Compound; Symmetry; System; Theory; Remark; Result
amorphous Se0.59Sb0.25Ge0.16; -; -; ML-r²SCAN+D3; a learned potential made the glass; formation energy -0.17 eV/atom
boron thiophosphate (BPS4); I222, #23; vacant P site; ML-r²SCAN+rVV10 with HSE06 band edges; further charges may be stable; transition level above valence band (+1/0) 1.23 eV